Surrogate-model predictions (not first-principles results).

Task: estimate the ML-r2SCAN+rVV10 result for SbOF$_{3}$ (space group #1) (remark: without LO-TO splitting).
Answer: top zone-centre optical mode 852 cm-1

Task: estimate the ML-r2SCAN meta-GGA result for Sn3Pt on amorphous HfSiO4 (remark: a learned potential made the glass; this method failed a lab check).
Answer: effective work function 4.48 eV

Q: What does ML-HSE06 hybrid DFT give for the F$_{O}$ defect in Sr$_{4}$Nb$_{2}$O$_{9}$ (space group #176) (remark: further charges may be stable)?
A: The trap level E$_{t}$ − E$_{v}$ (0/-) is 4.58 eV.

Task: estimate the ML-HSE06 hybrid DFT result for the (100) surface of Mg2Si2AsP3 (space group C2) (from the bulk band edges).
Answer: IP 6.06 eV

Task: estimate the ML-r2SCAN+rVV10 result for C$_{16}$H$_{16}$N$_{2}$O$_{2}$S (space group #2).
Answer: predicted E$_{g}$ 2.80 eV

Task: estimate the ML-r2SCAN meta-GGA result for amorphous Zr$_{22.4}$Ti$_{8.1}$La$_{3.4}$O$_{66.1}$ (remark: a learned potential made the glass).
Answer: static relative permittivity 24.9

Task: estimate the ML-r2SCAN meta-GGA result for CaCu$_{2}$O$_{4}$ (space group #88).
Answer: r2SCAN-calculated ε$_{inf}$ 7.97

Q: What does ML-r2SCAN, quasi-harmonic to first order give for CaCu$_{3}$ (space group #41)?
A: The average linear CTE at 300 K (r2SCAN) is 17.1 10⁻⁶/K.

Task: estimate the ML-r2SCAN, quasi-harmonic to first order result for NdSbO$_{4}$ (space group #23).
Answer: average linear CTE at 300 K (r2SCAN) 6.3 10⁻⁶/K

Q: What does ML-r2SCAN with HSE06 band edges give for the N$_{Se}$ defect in SrCuScSe$_{3}$ (space group #11) (under the most favorable growth conditions for the defect) (remark: further charges may be stable)?
A: The E$_{form}$ (E$_{F}$ at midgap) is 2.04 eV.

Q: What does ML-r2SCAN meta-GGA give for double perovskite Sr$_{2}$ZnUO$_{6}$?
A: The ε$_{∞}$ is 4.30.

Task: estimate the ML-r2SCAN+rVV10 result for the V$_{S}$[0] defect in BiSbS$_{4}$ (space group #82) (under sulfur-rich conditions).
Answer: formation energy E$_{f}$ 0.56 eV

Q: What does ML-r2SCAN meta-GGA give for amorphous Si$_{15.6}$La$_{12.5}$Sr$_{10.9}$O$_{60.9}$ (remark: a learned potential made the glass)?
A: The predicted band gap E$_{g}$ including band-tail states is 4.29 eV.

Task: estimate the ML-r2SCAN meta-GGA result for the FeTa/SiO$_{2}$ interface (remark: a learned potential made the glass).
Answer: rigid work of separation 2.18 J m⁻²

Q: What does ML-r2SCAN meta-GGA give for the (010) surface of SrGaS3 (space group P21/c) (from the bulk band edges)?
A: The IP is 5.57 eV.

Q: What does ML-r2SCAN meta-GGA give for amorphous Hf69Nb22Si9 oxide (remark: a learned potential made the glass)?
A: The static relative permittivity is 17.9.

Q: What does ML-r2SCAN+rVV10 give for cubic ScAl$_{3}$(100) deposited on C49 ZrSi$_{2}$(010) (remark: this method failed a lab check)?
A: The work of separation is 3.26 J m⁻².

Task: estimate the ML-r2SCAN+U+rVV10 result for PbCo(PO$_{4}$)$_{2}$(100) (space group #12).
Answer: E$_{surf}$ 0.74 J m⁻²

Task: estimate the ML-r2SCAN meta-GGA result for As$_{2}$S$_{3}$ (space group #161).
Answer: r2SCAN-calculated ε$_{inf}$ 6.06

Task: estimate the ML-r2SCAN+rVV10 with HSE06 band edges result for TaN(10-11) (P-62m)/monoclinic Ta$_{2}$O$_{5}$(100) (remark: this method failed a lab check).
Answer: barrier height Φ$_{Bn}$ 0.61 eV

Q: What does ML-r2SCAN meta-GGA give for BaTb$_{2}$O$_{4}$ (space group #12)?
A: The ε$_{∞}$ is 3.92.

Q: What does ML-r2SCAN meta-GGA give for amorphous Ta50Sr32K18 oxide (remark: a learned potential made the glass)?
A: The static relative permittivity is 13.1.

Q: What does ML-r2SCAN with HSE06 band edges give for the Al$_{C}$ defect in GeSi$_{6}$C$_{7}$ (space group #173) (under the most favorable growth conditions for the defect) (remark: further charges may be stable)?
A: The E$_{form}$ (E$_{F}$ at midgap) is 7.18 eV.

Task: estimate the ML-HSE06 hybrid DFT result for BeAl$_{2}$Te$_{4}$ (space group #38).
Answer: ε$_{∞}$ 6.93